According to ML-r2SCAN+rVV10 with HSE06 band edges, monolayer HfS2 supported on ZrC(100) (remark: this method failed a lab check) has an electron barrier height of 0.22 eV.
According to ML-PBEsol, the (100) facet of lithium rhodium antimonide (LiRhSb2) (Fm-3m) has an E_vac − EF of 4.05 eV.